Surrogate-model predictions

Q: What does surrogate r²SCAN+rVV10 give for ZrMo2 (111) on top of BaSiO3 (001) (remark: this method failed a lab check: work of separation)?
A: The ideal work of separation is 1.63 J/m^2.

Task: estimate the surrogate r²SCAN+rVV10 result for P6/mmm VB2(10-11) on P-6m2 TaN(10-10).
Answer: ideal work of separation 2.09 J/m^2